Surrogate-model predictions (not simulated directly).

Compound, Functional, Remark, Young's modulus [GPa]
amorphous strontium magnesium oxynitride (Sr0.6Mg0.4O0.4N0.4), ML-r²SCAN+rVV10, a learned potential made the glass, 58
amorphous Si62Ni38 oxynitride with 40% N, ML-r²SCAN+rVV10, a learned potential made the glass, 124
a-Hf0.53Zr0.35Ti0.09Al0.03Ox, ML-r²SCAN+rVV10, a learned potential made the glass, 143
amorphous Ca70Lu15Mg8Pd7, ML-DFT-r2SCAN, a learned potential made the glass; the modulus is about 15% above a fully relaxed glass's, 20.7
a-Al0.65Si0.23Ti0.12Ox, ML-r²SCAN+rVV10, a learned potential made the glass, 125
a-Al0.61Si0.23Ti0.16Ox, ML-r²SCAN+rVV10, a learned potential made the glass, 123
"a-Ge–Sb–Te (23 at.% Ge, 26 at.% Sb and 51 at.% Te)", ML-r²SCAN+rVV10, a learned potential made the glass, 24.3
"a-Ge–Te–Se (16 at.% Ge, 18 at.% Te and 66 at.% Se)", ML-r²SCAN+rVV10, a learned potential made the glass, 14.5